Predictions of a model fitted to DFT for real and hypothetical materials (not simulated directly):

Pt6Pd6NiCu3Y4 (P3m1) / ML-r2SCAN meta-GGA (remark: probably metallic, and in good metals electrons carry most of the heat) / κ_min: 0.733 W/mK
MgSiAsP (Cc), Al_Mg center / ML-r2SCAN with HSE06 band edges (remark: further charges may be stable) / (+/0) level's depth below the conduction band minimum: 0.03 eV